Surrogate-model predictions for real and hypothetical materials

## non-crystalline Te19.8Sr7.9Zr5.4Hf2.9O64
ML-r²SCAN+rVV10 results
remark: a learned potential made the glass
Young's modulus: 52 GPa

## melt-quenched amorphous Hf–La–O–N (26.4 at.% Hf, 11.8 at.% La, 44.5 at.% O and 17.3 at.% N)
ML-r²SCAN+rVV10 results
remark: a learned potential made the glass
Young's modulus: 121 GPa

## non-crystalline Ta19.7Ba15.5O64.8
ML-r²SCAN+rVV10 results
remark: a learned potential made the glass
Young's modulus: 56 GPa

## non-crystalline In32.6P5.3O62.1
ML-r²SCAN+rVV10 results
remark: a learned potential made the glass
Young's modulus: 97 GPa

## non-crystalline B20Si15.5Li2.3O62.2
ML-r²SCAN+rVV10 results
remark: a learned potential made the glass
Young's modulus: 39 GPa

## amorphous cobalt-titanium-boron (48 at.% Co, 41 at.% Ti and 11 at.% B)
ML-r2SCAN meta-GGA results
remark: a learned potential made the glass; the modulus is about 15% above a fully relaxed glass's
Young's modulus: 143 GPa

## amorphous cobalt-zirconium-boron (60 at.% Co, 12 at.% Zr and 28 at.% B)
ML-r2SCAN meta-GGA results
remark: a learned potential made the glass; the modulus is about 15% above a fully relaxed glass's
Young's modulus: 186 GPa

## non-crystalline Hf14.6Nb8La8Sr4.2O65.3
ML-r²SCAN+rVV10 results
remark: a learned potential made the glass
Young's modulus: 97 GPa

## amorphous In77Ir12Sn11 oxide
ML-r²SCAN+rVV10 results
remark: a learned potential made the glass
Young's modulus: 107 GPa

## non-crystalline silver-phosphorus-selenium (52 at.% Ag, 13 at.% P and 35 at.% Se)
ML-r²SCAN+rVV10 results
remark: a learned potential made the glass
Young's modulus: 37 GPa

## non-crystalline Y38.4Al1.6O60
ML-r²SCAN+rVV10 results
remark: a learned potential made the glass
Young's modulus: 112 GPa

## non-crystalline Al29.5Mg10Si2.1O58.4
ML-r²SCAN+rVV10 results
remark: a learned potential made the glass
Young's modulus: 140 GPa